Compound & Space group & System & Functional & Remark & Result \\
\hline
film of Be(10-10) on hexagonal BN(0001) & - & - & ML-r2SCAN+rVV10 & this method failed a lab check & interface separation energy 0.34 J m-2 \\
Ti(NH$_{2}$)$_{2}$F$_{2}$ & No. 12 & absolute temperature 300 K & ML-r2SCAN+rVV10 & - & lattice thermal conductivity κ$_{l}$ in the absence of isotopic disorder 4.9 W/mK \\
Na$_{2}$ZrS$_{3}$ & No. 12 & - & ML-DFT-HSE06 & - & estimated band gap 2.74 eV \\
YPt2 on InGaAs2(110) & - & - & ML-DFT-r2SCAN & - & areal energy density of the interface 0.36 J m-2 \\